Q: What does ML-r2SCAN+rVV10 shifted to the HSE06 gap give for Cl12 Re1 Te2 (Fdd2, #43)?
A: The direct absorption coefficient at 589 nm is 0.0 per μm.